These calculated values have been blurred a little, so none is exact.

We report the approximate r²SCAN energy relative to the main interface site (in place of Si, in the interior of Si) for a substitutional Bi impurity (Ge or Si site) at the Si0.75Ge0.25-on-Si(001) interface (1.69×10¹⁴ atoms/cm²) (remark: the alloy is an ordered stand-in) as about 0.0 eV.
The approximate HSE transition level below conduction band (+1/0) for a complex of a B-for-C substitution and a B-for-Si substitution in 3C-SiC is about 2.3 eV.
The entry for a complex of a C-for-O substitution and an Y-for-Zr substitution in m-ZrO2 records the approximate HSE transition level above valence band (-1/-3) as about 3.52 eV.
With exchange and correlation described by approximate HSE06 + spin-orbit coupling, the hole barrier from the first layer into the second for ZnSe0.5Te0.5/Hg0.375Cd0.625S on InP(110) is 0.92 eV.
We consider a solid solution of phosphorus in palladium at a temperature of 400 K, for which the approximate r²SCAN free energy of segregation to grain boundaries is -1.48 eV.
This section concerns Zn-vacancy-assisted migration of Zn-site Sn in zincblende ZnSe (F-43m, neutral charge state), whose top of the highest hop in which the guest moves in approximate r²SCAN is 1.42 eV.
For a complex of a Mg-for-Hf substitution and a N-for-O substitution in monoclinic HfO2, we find the approximate HSE metastable transition level above valence band (-1/-2) to be about 2.84 eV.
What does approximate HSE give for the binding energy (positive if they attract) (between neutral defects) of a complex of a Sr-for-La substitution and a H interstitial defect in rhombohedral LaAlO3? 5.2 eV.
